Machine-learning estimates for known or invented materials:

## ScPd7P2 [I4/mmm]
ML-DFT (r2SCAN) results
ω_p: 3.90 eV

## Ru [P63/mmc], single zirconium impurity atom
ML-DFT (r2SCAN) results
E_sol relative to the pure solute element: -0.27 eV

## (001) BaMnSbF surface [P4/nmm]
ML-r2SCAN+rVV10 results
surface energy σ: 0.86 J/m²

## Fe6BiPd4S13 [I4/mmm]
ML-r2SCAN+rVV10 results
shear elastic modulus: 25.8 GPa

## SiC (110) (F-43m)/CaP (10-10) (P-62m)
ML-r2SCAN+rVV10 with HSE06 band edges results
ΔE_v (SiC relative to CaP): -1.09 eV

## HgSn2Te2S [Cmc21]
ML-r2SCAN+rVV10 results
average LTC at room temperature excluding isotope scattering, from r2SCAN Boltzmann transport calculations: 0.52 W/(m K)

## La3ScTa9OsO31 [P-1]
ML-DFT (r2SCAN) results
enthalpy of formation: -3.15 eV/atom

## interface between CoAl (110) and TiO2 (001) (anatase structure)
ML-r2SCAN+rVV10 with HSE06 band edges results
Schottky barrier height for electrons: 0.17 eV